Learned estimates of DFT results for possibly hypothetical materials:

an ML model of an independent-particle absorption spectrum (r2SCAN+rVV10, shifted to HSE06's gap) run on Ce3AlS6 [Cmc2_1] finished: birefringence at 589 nm = 0.05
ML-r2SCAN+rVV10 shifted to the HSE06 gap run on Rb5CuSb2 [R-3m] finished: birefringence at 589 nm = 0.9
ML-r2SCAN+rVV10 shifted to the HSE06 gap run on Ge10H16N10OS2 [P4mm] finished: birefringence at 589 nm = 0.04
ML-r2SCAN shifted to the HSE06 gap run on C16H19NO2S [P-1] finished: birefringence at 589 nm = 0.3
ML-r2SCAN+U shifted to the HSE06 gap run on La4CuNiO8 [Cm] finished: birefringence at 589 nm = 0.22
ML-r2SCAN shifted to the HSE06 gap run on FrRb2Cu3P3S3 [P-1] finished: birefringence at 589 nm = 0.6
ML-r2SCAN+U shifted to the HSE06 gap run on MgNiCo2O6 [P-1] finished: birefringence at 589 nm = 0.6
ML-r2SCAN+U shifted to the HSE06 gap run on MnFeO2 [R-3m] finished: birefringence at 589 nm = 0.12